The numbers that follow are not calculations or measurements: all are machine-learned estimates of what the specified method would give. Some random noise has been added.

Within ML-hybrid DFT (HSE06), the pair binding energy (energy cost of separating the pair) for neutral defects for the Sb_Ge–Ni_i center in Ge comes to 0.7 eV.
For the trapping energy (energy released when the neutral cluster binds one more neutral interstitial) for the defect in Si-I made by adding the N interstitial to a single C4V defect, the ML-hybrid DFT (HSE06) value is about 2.2 eV.
In ML-hybrid DFT (HSE06), the E_bind (energy released on pairing) for neutral defects associated with Cl on Ge's site next to N on Ge's site in diamond-cubic Ge (Fd-3m) is 1.86 eV.
For the interstitial trapping energy (energy before capture minus energy after, neutral charge states throughout) for one Zr atom in an interstitial position trapped by the vacancy-centred Al4V cluster in Ge, the ML-hybrid DFT (HSE06) value is 1.71 eV.
Estimated segregation energy (minimum dopant energy over interface sites minus its energy within the semiconductor) for Al occupying one Si site at the interface between NiGe (MnP type) and Si (110) (remark: an idealized interface) (ML-DFT (r2SCAN)): -1.4 eV.
When the Pt (111)-on-Ga-terminated Ti₂GaC (0001) interface carrying O at an areal density of 10.6 nm^-2 (remark: this method has passed no lab check, and failed one on pairs that react) is treated with ML-r2SCAN+rVV10, the relaxed separation work is 2.5 J/m^2.
ML-hybrid DFT (HSE06) puts the binding energy (positive if they attract) (between neutral defects) for a defect pair of interstitial cobalt and a lattice vacancy in Ge at 3.1 eV.
For an interstitial sulfur atom complexed with an interstitial zinc atom in zinc-blende SiGe (an ordered alloy), we find the ML-hybrid DFT (HSE06) binding energy (positive if they attract) (between neutral defects) to be 1.36 eV.
The ML-DFT (r2SCAN) result for the relaxed separation energy per unit area of the TiN (001)/corundum-type Al₂O₃ (0001) boundary decorated with Mn at a coverage of 0.12 ML (remark: not checked against measurements) is 1.0 J/m^2.
In this work, the binding energy (positive if they attract) (between neutral defects) for the Sc_i–Pt_Si center in diamond cubic silicon (Fd-3m) at the ML-hybrid DFT (HSE06) level is 1.7 eV.
The table lists the ML-DFT (r2SCAN) interface segregation energy for interstitial Mo at the Bi/Si (100) interface (remark: an idealized interface) as -0.2 eV.
